Values estimated by a neural network for materials that may not exist (not simulated directly):

According to ML-r²SCAN, Hf3GeO8 [P2] has a mean longitudinal polar phonon of 75.4 meV.
At the ML-r²SCAN level, monoclinic ZnH30C23N2O9 [Cm] shows a mean longitudinal polar phonon of 40.0 meV.
At the ML-r2SCAN+rVV10 and r2SCAN level, monoclinic SrSe2F10 [C2/c] shows a mean longitudinal polar phonon of 42.9 meV.
According to ML-r²SCAN, monoclinic zinc yttrium molybdenum oxide Zn3Y2MoO9 [C2/c] has a mean longitudinal polar phonon of 60.0 meV.
At the ML-r²SCAN level, cubic intermetallic LiTiPtTl [F-43m] shows a mean longitudinal polar phonon of 24.1 meV.
According to ML-r²SCAN, ZnBe3Te4 [P-43m] has a mean longitudinal polar phonon of 45.7 meV.
At the ML-r²SCAN level, NaNiF3 [Pm-3m] shows a mean longitudinal polar phonon of 39.4 meV.
At the ML-r²SCAN level, Lu3ScO6 [R-3] shows a mean longitudinal polar phonon of 75.5 meV.
At the ML-r²SCAN level, tetragonal AlZrAsO6 [P42nm] shows a mean longitudinal polar phonon of 84.8 meV.
According to ML-r²SCAN, trigonal potassium aluminum vanadium oxide K3AlV2O8 [P-3m1] has a mean longitudinal polar phonon of 52.8 meV.
According to ML-r2SCAN+rVV10 and r2SCAN, triclinic C6H12MnO14Ir2 [P-1] has a mean longitudinal polar phonon of 54.6 meV.
At the ML-r²SCAN level, triclinic Ga2CdSeS3 [P1] shows a mean longitudinal polar phonon of 32.5 meV.